Properties predicted by machine learning for real and hypothetical materials (not first-principles results)

When MoAl$_5$ deposited on Ga$_2$AsSb(001) is calculated with ML-r2SCAN with HSE06 band edges (remark: this method failed a lab check), the electron barrier is 0.04 eV.
When ScIr on AlGaN2(0001) is calculated with ML-r2SCAN with HSE06 band edges (remark: this method failed a lab check), the electron barrier is 1.30 eV.
We ran ML-r2SCAN with HSE06 band edges on La$_2$Sb deposited on AlGaN$_2$(000$\bar{1}$) (remark: this method failed a lab check) and found that its electron barrier is 2.09 eV.
We ran ML-r2SCAN with HSE06 band edges on ZrRu deposited on c-BN(110) (remark: this method failed a lab check) and found that its electron barrier is 2.91 eV.
When La$_2$Ni$_3$ deposited on Si(111), with interfacial Ga is calculated with ML-r2SCAN with HSE06 band edges (remark: this method failed a lab check), the electron barrier is 0.50 eV.
When W$_2$B deposited on N-terminated diamond(001) is calculated with ML-r2SCAN with HSE06 band edges (remark: this method failed a lab check), the electron barrier is 3.18 eV.
When Sc3CoC4 on Si(001), with segregated Se is calculated with ML-r2SCAN with HSE06 band edges (remark: this method failed a lab check), the electron barrier is 0.24 eV.
We ran ML-r2SCAN with HSE06 band edges on VH$_2$ deposited on Si(111), with interfacial Se (remark: this method failed a lab check) and found that its electron barrier is 0.26 eV.